Rough figures, taken from calculations and perturbed at random

HfZrO4 (Pc), W on Hf's site next to a vacancy of O, an ordered alloy by approximate HSE -> transition level above valence band (+2/+1) 3.04 eV
c-BN, nitrogen–boron divacancy (V<sub>N</sub>–V<sub>B</sub>) by approximate HSE -> transition level above valence band (+1/0) 1.75 eV
beta-Ga<sub>2</sub>O<sub>3</sub> (C2/m, no. 12), lithium-lithium pair (Li<sub>Ga</sub>–Li<sub>Ga</sub>) by approximate HSE -> transition level above valence band (-1/-3) 2.13 eV
baddeleyite-type HfO<sub>2</sub>, hydrogen-fluorine pair (H<sub>i</sub>–F<sub>i</sub>) by approximate HSE (remark: F_i–H_i can rearrange into a lower defect) -> transition level above valence band (0/-2) 4.58 eV